Estimates, from a fitted model

Columns: ML-estimated static dielectric constant; ML-estimated formation enthalpy [eV/atom]
Cd2Na3BrO3, 9.2 -1.5
Sr4PrB3O10, 11.1 -3.2
NdFe2O4, 21.2 -2.4
Ga4PF9, 9.8 -2.6
Eu0.9VBi0.1O4, 12.8 -3.0
TiNb2ZnO8, 28.0 -2.8
Ca4SbPO, 21.2 -1.8
NaAl(WO4)2, 10.5 -2.5